Estimates from a network trained on simulations for known or invented materials.

[ML-r²SCAN+rVV10] cubic Si (111) covered by rhombohedral KBrO3 (11-20) (remark: this method failed a lab check): separation work = 2.37 J m⁻²
[ML-r²SCAN+rVV10] cubic CdTe (100) covered by fluorite-type PtIn2 (110) (remark: this method failed a lab check): separation work = 0.91 J m⁻²
[ML-r²SCAN+rVV10] cubic ErAuSn (110) covered by orthorhombic YGe (010), coincidence cell 3 (remark: this method failed a lab check): separation work = 1.85 J m⁻²
[ML-r²SCAN+rVV10] P212121 As2O5(100) on Pnnm OsAs2(001), fit 2 (remark: this method failed a lab check): separation work = 1.91 J m⁻²
[ML-r²SCAN+rVV10] tetragonal Ba2ZrO4 (001) covered by monoclinic La2Si2O7 (011) (remark: this method failed a lab check): separation work = 1.14 J m⁻²
[ML-r²SCAN+rVV10] P-6m2 WN(10-10) on Fd-3m CoAl2O4(100) (remark: this method failed a lab check): separation work = 1.75 J m⁻²
[ML-r²SCAN+rVV10] tetragonal CuGaSe2 (110) covered by tetragonal LaOBr (001) (remark: this method failed a lab check): separation work = 0.19 J m⁻²
[ML-r²SCAN+rVV10] hexagonal Co (0001) covered by orthorhombic SrBi2Ta2O9 (100) (remark: this method failed a lab check): separation work = 2.15 J m⁻²
[ML-r²SCAN+rVV10] rhombohedral Fe2O3 (0001) covered by tetragonal TeO2 (100) (remark: this method failed a lab check): separation work = 1.26 J m⁻²
[ML-r²SCAN+rVV10] P-3m1 BaMg2As2(10-11) on Pn-3m Cu2O(110) (remark: this method failed a lab check): separation work = 1.63 J m⁻²
[ML-r²SCAN+rVV10] rhombohedral ZnSnF6 (01-12) covered by orthorhombic SiSe2 (010) (remark: this method failed a lab check): separation work = 0.13 J m⁻²
[ML-r²SCAN+rVV10] P42/mnm TiO2(100) on P63/mmc La(0001) (remark: this method failed a lab check): separation work = 2.58 J m⁻²